GaMo<sub>3</sub> [Immm, #71], (103) facet / ML-r2SCAN / work function 4.26 eV
EuFeCd [C2/m], (100) surface / ML-r2SCAN / work function 2.89 eV
Ni<sub>19</sub>Ge<sub>12</sub> [C2, #5], (100) facet / ML-r2SCAN / work function 4.89 eV
Fe3AlTe2 [P63/mmc], (0001) surface / ML-r2SCAN / work function 4.45 eV
DyHfAl<sub>2</sub>Rh [Imm2, #44], (120) facet / ML-r2SCAN / work function 3.80 eV
Sc<sub>2</sub>WMoC<sub>3</sub> [Cm, #8], (010) facet / ML-PBEsol / work function 3.79 eV
Y<sub>5</sub>TiMnAl<sub>8</sub>Ni<sub>2</sub> [P6<sub>3</sub>mc, #186], (10-13) facet / ML-RPBE / work function 3.42 eV
Te<sub>4</sub>ZnGa<sub>7</sub>Al<sub>4</sub> [Pmmm, #47], (112) facet / ML-r2SCAN / work function 4.20 eV
MgPdCu [P2<sub>1</sub>/m, #11], (10-1) facet / ML-r2SCAN / work function 3.98 eV
TiNiCu [I4mm, #107], (100) facet / ML-r2SCAN / work function 4.11 eV
Hf<sub>2</sub>Sb<sub>3</sub> [P4/nmm, #129], (001) facet / ML-r2SCAN+rVV10 / work function 4.86 eV
ThTc2B2 [Fddd], (111) surface / ML-r2SCAN / work function 3.09 eV
EuBe<sub>2</sub>N<sub>2</sub> [P-3m1, #164], (10-11) facet / ML-r2SCAN / work function 2.06 eV
CaPdAl<sub>4</sub> [Cmcm, #63], (111) facet / ML-PBEsol / work function 3.84 eV
Ti4TlC3 [R-3m], (10-14) surface / ML-r2SCAN / work function 3.75 eV
Lu4GaN3 [P63/mmc], (0001) surface / ML-r2SCAN+rVV10 / work function 4.54 eV